Surrogate-model predictions for known or invented materials (not calculations):

TaPt6Zn [P4/mmm, #123] by ML-r2SCAN => ΔE_f -0.64 eV atom⁻¹
Nb4Ni4MoRu2 [P4/mmm, #123] by ML-r2SCAN => elastic shear modulus 81 GPa
CsBr2F [P4/mmm, #123] by ML-r2SCAN+rVV10 => hole eff. mass 1.85 m₀
Na6ZnTe4 [P6_3mc, #186] by ML-r2SCAN => high-frequency dielectric constant ε_∞ 4.60
Rb2Li2SeS [P4mm] by ML-r2SCAN+rVV10 => elastic shear modulus 16.2 GPa
Pm-3m MgPd (110) deposited on Cmc2_1 Al4CO4 (010) by ML-r2SCAN+rVV10 with HSE06 band edges (remark: this method failed a lab check) => n-type Schottky barrier height 1.71 eV
MgGa2F6 [C2/c, #15], for T = 300 K by ML-r2SCAN => phonon thermal conductivity of the isotopically pure crystal 2.19 W/mK
non-crystalline 39Al2O3·30.5P2O5·30.5CaO by ML-r2SCAN+rVV10 (remark: a learned potential made the glass) => mass density 2.77 g/cc
ZrOIrIn [P2_12_12, #18] by ML-r2SCAN => ω_p 2.79 eV
BaAm2SnO6 [R3, #146] by ML-r2SCAN => conduction-band effective mass 6.5 m₀
CuZn (110) on MoO2 (−101) (tugarinovite type) by ML-r2SCAN+rVV10 (remark: this method failed a lab check) => work of separation 0.92 J/m2
CuAu (101) on Bi2O3 (−101) (bismite type) by ML-r2SCAN+rVV10 with HSE06 band edges => n-type Schottky barrier height 1.65 eV
Sr2Mn4MoP2N4 [Cmcm, #63] by ML-r2SCAN => predicted band gap E_g 0.00 eV
LiBi3S5 [C2/m] by ML-r2SCAN+rVV10 => predicted band gap E_g 1.33 eV
CsGdTeSe [P6_3mc, #186], neutral Se-site vacancy (V_Se), in the selenium-rich limit by ML-r2SCAN+rVV10 => defect formation enthalpy ΔH_f 4.98 eV
amorphous Si58Te24Sr18 oxynitride with 28% N by ML-r2SCAN+rVV10 (remark: a learned potential made the glass) => per-atom formation energy -2.16 eV atom⁻¹
In0.3125Ga0.6875As0.125Sb0.875/GaSb heterostructure on GaSb(001) by ML-HSE06 + SOC (remark: this method failed a lab check) => conduction-band edge of GaSb above that of In0.3125Ga0.6875As0.125Sb0.875 0.25 eV
Pnma Mg2SiO4 (010)/Pm-3n Nb3Ge (100) stack by ML-r2SCAN+rVV10 (remark: this method failed a lab check) => work of separation 2.02 J/m2
KLaSi [Pmmn], (001) surface by ML-r2SCAN => E_vac − E_F 1.68 eV
Fm-3m CoSi2(111) on F-43m GaAs(100) by ML-r2SCAN+rVV10 with HSE06 band edges (remark: this method failed a lab check) => n-type Schottky barrier height 0.89 eV
Rh (111)–monolayer ZrS2 interface by ML-r2SCAN+rVV10 => unrelaxed W_sep 1.92 J/m2
P-1 CaGe2O5 (10-1)/Fm-3m MgO (100) stack by ML-r2SCAN+rVV10 (remark: this method failed a lab check) => work of separation 1.00 J/m2
non-crystalline Zr31Te44Se3S22 by ML-r2SCAN (remark: a learned potential made the glass) => low-frequency dielectric constant 22.2
SrFe2(P2O7)2 [P-1, #2] by ML-r2SCAN+U and HSE06 => static k value 10.0